P9MoO25 (C2)
functional: ML-r2SCAN+U
predicted E_g: 1.6 eV